Machine-learning estimates, not calculations

N2OSi2 (No. 36), interstitial vanadium diffusion, orthorhombic, charge state +3
functional: estimated DFT-HSE06
migration barrier: 0.86 eV

Sc2O3, -4 state of Sc-site Cd with an adjacent Sc vacancy, bixbyite
functional: surrogate r2SCAN
activation energy for migration: 2.33 eV

Y3Al5O12 (Ia-3d), S_O bound to a nearest-neighbour O vacancy [+2], garnet
functional: ML-estimated r2SCAN
hopping barrier for long-range diffusion: 1.9 eV

MoS2, Y atom at an interstitial site in charge state +3, bulk 2H
functional: ML-estimated r2SCAN
energy barrier for diffusion (excluding formation): 1.46 eV

4H-SiC, interstitial Cu carrying total charge +2
functional: ML-estimated r2SCAN
activation energy for migration: 1.77 eV

GeO2 (P3121), migration of interstitial boron, α-quartz, charge -1
functional: ML-estimated r2SCAN
hopping barrier for long-range diffusion: 2.12 eV

Cu2O (Pn-3m), interstitial Pt atoms, q = +2, cuprite
functional: ML-predicted HSE06
migration energy: 1.05 eV

LiTaO3 (R3c), interstitially diffusing Au in the -1 charge state, rhombohedral
functional: ML-predicted r2SCAN
activation energy for migration: 1.14 eV

zinc-blende GaSb, diffusing Br interstitials in charge state +1
functional: estimated r2SCAN
long-range migration barrier: 1.03 eV

YOF (R-3m), Fe_int with charge +2, rhombohedral
functional: surrogate HSE06
migration energy: 2.36 eV

HfO2, Bi(i)(+3), polar orthorhombic
functional: estimated r2SCAN
long-range migration barrier: 2.17 eV

ZnTe (F-43m), zirconium hopping via vacancies, zinc-blende, on Zn's site, paired with a vacancy of Zn, charge -2
functional: ML-predicted r2SCAN
long-range migration barrier: 1.53 eV